# Values estimated by a neural network for materials that may not exist (not first-principles results)

We ran ML-r²SCAN on amorphous Mo70Ti19Si8N3 (remark: a learned potential made the glass; the modulus is about 15% above a fully relaxed glass's) and found that its Young modulus is 163 GPa.
When tetragonal SrAg₂O₂ (I4₁/amd) is calculated with ML-r²SCAN, the κL (avg., isotopically pure, 300 K, r2SCAN-BTE) is 1.67 W/(m·K).
We ran ML-r²SCAN on Sr2In7Si (P-4m2) and found that its predicted band gap Eg is 0.00 eV.
When rhombohedral ZnIn₄P₄Se (R3m) is calculated with ML-r²SCAN+rVV10, the shear elastic modulus is 31.8 GPa.
When the (100) face of monoclinic Na₄Ca₃Ge₃W₇O₃₂ (P2₁) (from the bulk band edges) is calculated with ML-r²SCAN, the E_vac − E_VBM is 7.17 eV.
We ran ML-HSE06 + SOC on a Zn₀.₆₂₅Mg₀.₃₇₅S₀.₈₇₅Te₀.₁₂₅/Ge₀.₈₄₃₇₅Si₀.₁₅₆₂₅ heterostructure, coherently strained to (001)-oriented Si₀.₇₅Ge₀.₂₅ (remark: this method failed a lab check) and found that its conduction band step from the first layer to the second layer is -0.06 eV.
When tetragonal Ca₂ZnN₂(110) grown on layered LiNbO₂(0001) is calculated with ML-r²SCAN+rVV10 (remark: this method failed a lab check), the interface separation energy is 0.96 J m-2.
When boron incorporated on the carbon sublattice in tetragonal ordered Al₂CSe₀.₅S₀.₅ (I4̄) is calculated with ML-DD-RSH-CAM (remark: further charges may be stable), the (0/-) CTL above the VBM is 1.48 eV.
We ran ML-r²SCAN on the (312̄) face of monoclinic SrAgCuSe₂ (C2/m) and found that its E_vac − E_VBM is 4.32 eV.
When Ge₂₇Sb₅₀Se₂₃ glass (at.%) is calculated with ML-r²SCAN with HSE06's shift (remark: a learned potential made the glass; this method failed a lab check), the predicted Tauc gap energy ET is 0.27 eV.
We ran an ML model of a dielectric-dependent hybrid + SOC on a KNb₀.₂₅Ta₀.₇₅O₃/KNbO₃ heterostructure, coherently strained to (001)-oriented KNbO₃ (remark: this method failed a lab check) and found that its conduction band step from the first layer to the second layer is -0.43 eV.
We ran an ML model of the study of adsorption in HSE06 (starting from r²SCAN+rVV10's structures) on the (10-10) surface of Ta3AlC2 (P63/mmc) and found that its adsorption energy E_ads of CO calculated with the HSE06 hybrid functional is -1.63 eV.